Surrogate-model predictions

According to ML-r²SCAN+rVV10, ZrIr₃ (110) covered by monoclinic MoO₂ (010) has a work per unit area to separate the interface into two free surfaces of 2.29 J m⁻².